Machine-learning estimates, not calculations

ML-estimated r2SCAN+rVV10 run on tetragonal Nb₅Si₃(110) grown on orthorhombic LiB₃O₅(100) (remark: this method failed a lab check: work of separation) finished: interface separation energy = 1.23 J m-2